Surrogate-model predictions for real and hypothetical materials.

Calculations on Se16H22As2 [P-1] with ML-r2SCAN+rVV10 shifted to the HSE06 gap yield a n∞ of 2.17.
With ML-r2SCAN+rVV10 shifted to the HSE06 gap, we obtain for RaKS3 [Pm-3m] a n∞ of 2.03.
With ML-r2SCAN shifted to the HSE06 gap, we obtain for Ba4TlSbO8 [Cmmm] a n∞ of 1.99.
With ML-r2SCAN+rVV10 shifted to the HSE06 gap, we obtain for Al4InTe7 [Pmn21] a n∞ of 3.03.